Surrogate-model predictions

* ferroelectric orthorhombic hafnium oxide, fluorine replacing oxygen next to interstitial nitrogen: surrogate HSE06 hybrid DFT E_b for F_O[-] + N_i[-] -> (F_O-N_i)[2-] (positive if bound) 0.93 eV
* 4H-silicon carbide, gallium replacing carbon next to interstitial hydrogen: estimated HSE06 hybrid DFT E_b for Ga_C[-] + H_i[+] -> (Ga_C-H_i)[0] (positive if bound) 1.52 eV